Estimated by a model fitted to DFT

Compound	System	Method	Binding energy (positive if they attract) (S_N(+1) + v_Ga(0) → S_N–v_Ga(+1)) [eV]
wurtzite GaN	S_N–v_Ga pair	ML-predicted DFT-HSE06	1.83